Estimated by a model fitted to DFT

| Compound | Functional | Remark | Work of separation W_sep [J m⁻²] |
|---|---|---|---|
| Rh2P (111)/YB6 (111) junction | ML-r²SCAN+rVV10 | - | 2.18 |
| Cu3Ge (001)/Ti5Al2C3 (0001) junction | ML-r²SCAN+rVV10 | - | 4.02 |
| CaWO4 (112)/CdF2 (111) junction | ML-r²SCAN+rVV10 | - | 1.12 |
| Fm-3m ZrN(100) on P42/mnm MgSb2O6(001) | ML-r²SCAN+rVV10 | this method failed a lab check: work of separation | 3.93 |
| Ta2B (101)/TaIr3 (100) junction | ML-r²SCAN+rVV10 | - | 5.65 |
| Zn (0001) on a BeAl2O4 (100) substrate | ML-r²SCAN+rVV10 | this method failed a lab check: a work of adhesion's change between two substrates | 1.09 |
| Cd (0001)/LaCuO3 (10-14) junction | ML-r²SCAN+rVV10 | - | 1.44 |
| Pt2Ge3 (201)/ZrTe2 (0001) junction | ML-r²SCAN+rVV10 | - | 0.59 |